Estimates only: a machine-learned model predicted what each named method would give, and no value below is a calculation or measurement. Some random noise has been added.

With the surrogate DFT-HSE06 functional, the Eb for neutral pair from neutral constituents (> 0 is attractive) for the Na-Ag pair (Na_Ge–Ag_i) in Ge works out to about 3.06 eV.
Surrogate DFT-HSE06 | interstitial Pd next to interstitial Pt in diamond-cubic Ge (Fd-3m) | E_bind (neutral pair from neutral constituents, energy released on pairing) | about 1.30 eV
Within surrogate DFT-r2SCAN, the interfacial dopant segregation energy for one Bi atom in place of a host Si atom at an interface site in the Cd/Si(110) stack (remark: an idealized interface) comes to -1.42 eV.
The surrogate DFT-HSE06 number for the binding energy of the complex (energy released on pairing) for neutral pair from neutral constituents of the Ag-W pair (Ag_Si–W_i) in silicon is about 1.71 eV.
At the surrogate DFT-HSE06 level, the complex binding energy (positive means attraction) for neutral pair from neutral constituents for interstitial H next to interstitial Pd in BN (F-43m) is 2.9 eV.
The surrogate DFT-HSE06 result for the pair binding energy (neutral pair from neutral constituents, > 0 is attractive) of substitutional As neighboring substitutional Y in diamond-cubic germanium (Fd-3m, No. 227) is 1.6 eV.
In the case of a substitutional Sb atom at the plane of contact between VGe$_2$ and Si(110) (remark: an idealized interface), the segregation energy from surrogate DFT-r2SCAN is -1.39 eV.
With the surrogate DFT-HSE06 functional, the pairing energy for neutral defects (positive if bound) for a V_Si-W_Ge pair in zincblende SiGe (alloy with ordered site occupancy) works out to 1.9 eV.
Entry for an iron interstitial defect neighboring a native sulfur interstitial in 2H-WS2: surrogate DFT-HSE06 binding energy for neutral pair from neutral constituents (> 0 is attractive) = 1.1 eV.
For the association energy (positive = bound) for neutral pair from neutral constituents for Cd on Ge's site next to interstitial Li in zinc-blende SiGe (F-43m, an ordered alloy), the surrogate DFT-HSE06 value is 1.59 eV.
For CoSi(110) (FeSi type) covered first with Zr at 0.29 monolayer coverage and then with TiN(001) (remark: not checked against measurements), surrogate DFT-r2SCAN gives the impurity-modified work of separation as 1.5 J m-2.
For a vacant site bordered by two Bi and two B in substitutional positions in diamond cubic Si (Fd-3m), we find the surrogate DFT-HSE06 total binding energy (energy released on assembling the neutral cluster from isolated neutral defects) to be 5.5 eV.
Surrogate DFT-r2SCAN puts the dopant segregation energy (positive if the dopant prefers the semiconductor interior to every interface site) for Ge substituting for Si at the interface that Si(001) forms with Cu$_2$As (remark: an idealized interface) at 0.0 eV.
Here the interfacial work of separation (both surfaces relaxed, impurity retained by the one that binds it more strongly) for Sn(100) bonded to SiC(11-20) (4H structure) with 5.6 atoms/nm² of Zr in between (remark: not checked against measurements) is given by surrogate DFT-r2SCAN as 2.0 J m-2.
Result for the Ag_Si–Sn_Si complex in diamond cubic silicon, surrogate DFT-HSE06 level, pair binding energy (neutral defects, positive = bound): 0.4 eV.
Note on the Ti_i defect sitting between the ScPd$_2$Ga film and the Si(001) surface (remark: an idealized interface): energy of segregation (dopant at the optimal interface site minus dopant in the semiconductor) with surrogate DFT-r2SCAN is -1.4 eV.
With exchange and correlation described by surrogate DFT-HSE06, the binding energy (positive if they attract) (between neutral defects) for Y on C's site next to interstitial H in C (Fd-3m) is 4.7 eV.
The predicted capture energy (drop in energy on adding one neutral interstitial to the neutral cluster) for diamond-cubic Ge (Fd-3m) containing the Fe interstitial attached to the Ga4V cluster, using surrogate DFT-HSE06, is about 2.3 eV.
